Na2AgPO4 [C2/c] | ML-r2SCAN meta-GGA | estimated electronic band gap: 2.42 eV
Sr2Ga2Ni [C2/m] | ML-r2SCAN meta-GGA | estimated electronic band gap: 0.00 eV
Pt2Cd8Sc6Mg3Hf [#156] | ML-r2SCAN meta-GGA | estimated electronic band gap: 0.00 eV
Nb3SiN6 [#182] | ML-r2SCAN meta-GGA | estimated electronic band gap: 0.00 eV